Compound; Symmetry; Functional; n∞
tetragonal RbTl2CuSe2; I4/mmm; ML-r2SCAN+rVV10 shifted to the HSE06 gap; 3.07
monoclinic BiIn2AlS6; P2_1/m; ML-r2SCAN shifted to the HSE06 gap with spin–orbit coupling; 2.69